Surrogate-model predictions (not simulated directly).

Pr$_5$Ti$_2$O$_{17}$Se$_3$F (space group P$\bar{1}$)
functional: ML-r2SCAN
electron effective mass: 9.4 m_e

Y$_2$TeO$_6$ (space group P2$_1$/c)
functional: ML-r2SCAN
electron effective mass: 0.82 m_e

ScYH$_2$Br$_4$ (space group P$\bar{6}$m2)
functional: ML-r²SCAN+rVV10
electron effective mass: 3.7 m_e

PH$_{24}$C$_{29}$N$_2$O$_2$ (space group P2$_1$2$_1$2)
functional: ML-r²SCAN+rVV10
electron effective mass: 5.7 m_e

NbRb$_3$Se$_4$ (space group I$\bar{4}$3m)
functional: ML-r²SCAN+rVV10
electron effective mass: 1.19 m_e

HgPbNa$_2$O$_4$ (space group P2/m)
functional: ML-r2SCAN
electron effective mass: 0.30 m_e

KScO2 (space group P63/mmc)
functional: ML-r²SCAN, without spin-orbit coupling, over all directions
electron effective mass: 0.97 m_e

Be8Cd8Si16BiP31 (space group P1)
functional: ML-r²SCAN, without spin-orbit coupling, over all directions
electron effective mass: 0.56 m_e

ordered SnSe$_{0.5}$S$_{0.5}$ (space group P$\bar{4}$c2)
functional: ML-r2SCAN
electron effective mass: 0.28 m_e

WHoB$_4$ (space group Pbam)
functional: ML-r²SCAN+rVV10
electron effective mass: 0.47 m_e

AlAgCs$_2$F$_6$ (space group Fm$\bar{3}$m)
functional: ML-r²SCAN+rVV10
electron effective mass: 0.53 m_e

GeTeO$_4$ (space group C2/c)
functional: ML-r2SCAN
electron effective mass: 1.12 m_e

Ni19FeO20 (space group C2/m)
functional: ML-r²SCAN+U
electron effective mass: 1.29 m_e

AlCsRb$_2$F$_6$ (space group Fm$\bar{3}$m)
functional: ML-r2SCAN
electron effective mass: 0.47 m_e

FeAl$_2$Te$_4$ (space group Cc)
functional: ML-r2SCAN
electron effective mass: 5.3 m_e

K₂TiBr₄F₂ (space group C2/m, no. 12)
functional: ML-r²SCAN+rVV10
electron effective mass: 3.5 m_e

Be$_2$CON$_2$ (space group R$\bar{3}$m)
functional: ML-r²SCAN+rVV10
electron effective mass: 0.83 m_e

IrIn$_3$K$_4$Fr$_8$Br$_{24}$ (space group Fm$\bar{3}$m)
functional: ML-r²SCAN+rVV10
electron effective mass: 0.51 m_e

BiCaS$_2$Cl (space group C2/m)
functional: ML-r²SCAN+rVV10
electron effective mass: 0.46 m_e

Ce3CCl5 (space group Pm)
functional: ML-r²SCAN+U+rVV10
electron effective mass: 23.5 m_e

SnZr$_6$O$_2$F$_{22}$ (space group P6$_3$mc)
functional: ML-r2SCAN
electron effective mass: 27.0 m_e

CaMnLi$_2$Br$_6$ (space group P2$_1$)
functional: ML-r²SCAN+U
electron effective mass: 8.4 m_e

Al$_2$LuSe$_2$S$_4$O$_{24}$ (space group P2/m)
functional: ML-r²SCAN+U+rVV10
electron effective mass: 11.5 m_e

NiTeO$_4$ (space group P2/c)
functional: ML-r²SCAN+U
electron effective mass: 0.36 m_e

YPS (space group Pnma)
functional: ML-r2SCAN
electron effective mass: 0.32 m_e

CH4RbN3 (space group P21/c)
functional: ML-r²SCAN+rVV10
electron effective mass: 0.76 m_e

Ca3ThSe3F7 (space group C2/m)
functional: ML-r²SCAN+rVV10
electron effective mass: 0.73 m_e

VMg$_2$Tl$_3$F$_9$ (space group P$\bar{3}$m1)
functional: ML-r²SCAN+U
electron effective mass: 0.49 m_e

Si$_{24}$O$_{47}$ (space group P2)
functional: ML-r²SCAN, without spin-orbit coupling, over all directions
electron effective mass: 1.07 m_e

FeAlMn$_6$O$_{16}$ (space group P$\bar{6}$2m)
functional: ML-r²SCAN+U
electron effective mass: 4.9 m_e

BiH$_2$PbS$_4$ (space group P$\bar{1}$)
functional: ML-r²SCAN+rVV10
electron effective mass: 0.39 m_e

copper(II) chromate (space group Imma)
functional: ML-r²SCAN+U
electron effective mass: 5.3 m_e